Surrogate-model predictions

Formula; Method; Remark; W_sep [J/m2]
cubic TiRe(100)/cubic strontium telluride (100); ML-estimated r2SCAN+rVV10; this method failed a lab check: work of separation; 1.4
hexagonal dysprosium(0001)/cubic nickel disilicide (110); ML-estimated r2SCAN+rVV10; -; 3.4
tetragonal titanium trialuminide (112)/cubic Nb3Te(100); ML-estimated r2SCAN+rVV10; -; 3.5
cubic nickel monoaluminide (110)/hexagonal scandium monotelluride (10-10); ML-estimated r2SCAN+rVV10; -; 1
tungsten(111) (Im-3m)/cubic sodium iodide (100); ML-estimated r2SCAN+rVV10; this method failed a lab check: work of separation; 0.6
orthorhombic niobium monoboride (010)/tetragonal platinum manganese (001); ML-estimated r2SCAN+rVV10; -; 4.1
hexagonal titanium diboride (0001)/tetragonal tungsten disilicide (110); ML-estimated r2SCAN+rVV10; -; 5.3
trigonal tantalum hemicarbide (0001)/monoclinic vanadium pentoxide (001); ML-estimated r2SCAN+rVV10; this method failed a lab check: work of separation; 3.5
I4/mcm TlInSe2(100) on F-43m GaAs(111)B; ML-estimated r2SCAN+rVV10; -; 0.5
hexagonal AuSn(10-11)/tetragonal magnesium fluoride (100); ML-estimated r2SCAN+rVV10; this method failed a lab check: work of separation; 0.3
tetragonal NbIr(100)/tetragonal Hf5Te4(110); ML-estimated r2SCAN+rVV10; -; 2.9
cubic magnesium stannide (111)/orthorhombic BaCu2Se2(101); ML-estimated r2SCAN+rVV10; -; 0.8
tetragonal iridium oxide (110)/orthorhombic copper antimony disulfide (001); ML-estimated r2SCAN+rVV10; this method failed a lab check: work of separation; 1.4
CuPd(110) bonded to Pt-terminated PtCoO2(0001); ML-estimated r2SCAN+rVV10; this method has passed no lab check, and failed one on pairs that react; 4.9
niobium(110) bonded to tantalum(V) nitride (110); ML-estimated r2SCAN+rVV10; this method failed its lab check; 3
hexagonal titanium diboride (10-11)/cubic zinc gallate (110); ML-estimated r2SCAN+rVV10; this method failed a lab check: work of separation; 1.9